Estimates, from a fitted model

# ML-estimated energy gap [eV]; ML-estimated mean atomic volume [Å³ per atom]; ML-estimated Young modulus [gigapascals]
Si₂NCl₄.₈Br₀.₂ is 6.47 27.5 13
Ba2CaGe2O7 is 5.16 16.41 100
CdSe₀.₀₃S₀.₉₇ is 2.38 25.1 48
WS₁.₀₅Se₀.₉₅ is 1.81 18.88 100
indium bismuth selenide (In₁₆.₀₅Bi₉.₉₅Se₃₈) is 0.97 27.0 43
In1.3Cr0.7S3 is 1.44 20.2 80
Cs₃Bi₀.₉₃Sb₁.₀₇Br₉ is 2.38 38.5 19
Cu3Ga4GdO12 is 1.72 9.79 250